Rough figures, taken from calculations and perturbed at random

[approximate HSE06] Hf0.5Zr0.5O2 in hafnia's polar orthorhombic form, with Hf and Zr in alternate (001) planes, Ta_Hf-Y_Zr pair: thermodynamic charge transition level (+1/0) from the valence band = 0.68 eV
[approximate HSE06] wurtzite AlN in P63mc, complex of a Ga atom occupying an Al site and a Zr atom occupying an Al site: binding energy of the neutral pair = 0.28 eV
[approximate HSE06] polar orthorhombic HfO2, nearest-neighbor pair of a Zr atom occupying a Hf site and substitutional Sr on the Hf sublattice: binding energy (positive if they attract) (Sr_Hf(0) + Zr_Hf(0) → Sr_Hf–Zr_Hf(0)) = 0.06 eV
[approximate HSE06] diamond-cubic Ge in Fd-3m, 1NN complex of substitutional Ga on the Ge site with N at a site normally held by Ge: 0/-1 ionization level above the VBM = 0.86 eV
[approximate HSE06] bixbyite In2O3, Sn_In-Sn_In complex: binding energy (positive if they attract) (between neutral defects) = 0.05 eV
[approximate HSE06] c-Si, silicon vacancy beside a V_Si vacancy: binding energy (positive if they attract) (v_Si(0) + v_Si(+1) → v_Si–v_Si(+1)) = 2.48 eV
[approximate HSE06] bulk 2H-MoS2, N on S's site next to P on S's site: binding energy associated with N_S(0) + P_S(-1) + h⁺ → N_S–P_S(0) = 0.62 eV
[approximate HSE06] β-Ga2O3, 1NN complex of N on the O sublattice with one Zn atom in place of a host Ga atom (remark: N_O–Zn_Ga(+1) is lower with its parts further apart; N_O–Zn_Ga(+1) has rearranged away from the named sites; the host may rearrange around N_O–Zn_Ga(+1)): thermodynamic +1/0 level above the valence band = 1.5 eV